formula; space group; method; result
HoAgAuZn2; Imm2; ML-r²SCAN; universal anisotropy index 1.85
Mn3Cd2Al2; C2/m; ML-r²SCAN; elastic constant (C44) 60.9 GPa
BaO7; Fm-3m; ML-r²SCAN; reflectance (650 nm) 8.5 %
Fm-3m Ag(110) on P42/mnm GeO2(110), fit 2; -; ML-r2SCAN+rVV10; interface dipole -1.69 eV